Machine-learning estimates, not calculations

beta-gallia, pair made of tin substituting for gallium and interstitial gallium by ML-estimated hybrid DFT (HSE06) (remark: shallow levels aren't counted) → ε(4+/2+) − Ev 3.1 eV
baddeleyite-type hafnium dioxide, pair made of magnesium substituting for hafnium and an interstitial nickel atom by estimated hybrid DFT (HSE06) → association energy (energy cost of separating the pair) for (Mg_Hf–Ni_i)[0] formed from Mg_Hf[2-] + Ni_i[2+] 1.94 eV
wurtzite GaN in P63mc, Fe on Ga's site next to interstitial Cl by estimated hybrid DFT (HSE06) → association energy (energy cost of separating the pair) for (Fe_Ga–Cl_i)[-] formed from Fe_Ga[0] + Cl_i[-] 0.81 eV
A-type lanthanum(III) oxide, pair made of magnesium substituting for lanthanum and an interstitial lithium atom by ML-hybrid DFT (HSE06) → association energy (energy cost of separating the pair) for (Mg_La–Li_i)[2-] formed from Mg_La[-] + Li_i[-] 0.28 eV
Al2O3 (aluminium oxide) in #167, V_Al-mediated Sb_Al diffusion, corundum, q = -1 by ML-DFT (r2SCAN) → migration barrier 2.64 eV
GaSb (gallium(III) antimonide), pair made of arsenic substituting for antimony and germanium substituting for gallium by ML-predicted hybrid DFT (HSE06) → association energy (energy cost of separating the pair) for (As_Sb–Ge_Ga)[-] formed from As_Sb[0] + Ge_Ga[+] + 2 e⁻ -0.04 eV
Si (elemental silicon), pair made of an interstitial lithium atom and an interstitial manganese atom by ML-hybrid DFT (HSE06) → association energy (energy cost of separating the pair) for (Li_i–Mn_i)[0] formed from Li_i[+] + Mn_i[0] + e⁻ 0.49 eV
3C-carborundum, pair made of aluminum substituting for carbon and germanium substituting for silicon by ML-hybrid DFT (HSE06) → association energy (energy cost of separating the pair) for n-type limit, EF = Ec -0.06 eV
c-boron nitride, pair made of gallium substituting for nitrogen and an interstitial beryllium atom by surrogate hybrid DFT (HSE06) (remark: shallow levels aren't counted) → Ec − ε(2+/+) 4.47 eV
wurtzite ZnO in P63mc, Al on Zn's site next to Se on O's site by ML-predicted hybrid DFT (HSE06) → association energy (energy cost of separating the pair) for (Al_Zn–Se_O)[+] formed from Al_Zn[+] + Se_O[0] -0.19 eV
zinc-blende SiGe in #216, pair made of beryllium substituting for silicon and platinum substituting for germanium, ordered alloy by ML-predicted hybrid DFT (HSE06) (remark: shallow levels aren't counted) → ε(0/-) − Ev 0.12 eV
baddeleyite (zirconium oxide), pair made of fluorine substituting for oxygen and rhenium substituting for zirconium by ML-estimated hybrid DFT (HSE06) → association energy (energy cost of separating the pair) for (F_O–Re_Zr)[4+] formed from F_O[+] + Re_Zr[3+] -0.63 eV
rutile germanium oxide, pair made of lanthanum substituting for germanium and a vacancy on the germanium sublattice by ML-estimated hybrid DFT (HSE06) (remark: shallow levels aren't counted) → ε(4-/5-) − Ev 2.94 eV
bixbyite indium sesquioxide, pair made of gallium substituting for indium and niobium substituting for indium by ML-predicted hybrid DFT (HSE06) → association energy (energy cost of separating the pair) for neutral defects 0.12 eV
AlN (aluminium nitride), pair made of manganese substituting for aluminum and molybdenum substituting for aluminum by ML-estimated hybrid DFT (HSE06) → association energy (energy cost of separating the pair) for (Mn_Al–Mo_Al)[2+] formed from Mn_Al[0] + Mo_Al[2+] 0.52 eV
hafnon (hafnium orthosilicate), pair made of boron substituting for silicon and an interstitial beryllium atom by estimated hybrid DFT (HSE06) → association energy (energy cost of separating the pair) for (B_Si–Be_i)[3-] formed from B_Si[-] + Be_i[2-] -0.47 eV
C in Fd-3m, As on C's site next to interstitial O by ML-predicted hybrid DFT (HSE06) (remark: shallow levels aren't counted) → ε(+/-) − Ev 2.69 eV
InGaZnO4 (indium gallium zinc oxide) in #10, pair made of an interstitial iron atom and an interstitial lithium atom, ordered alloy by surrogate hybrid DFT (HSE06) (remark: shallow levels aren't counted) → ε(2+/+) − Ev 2.44 eV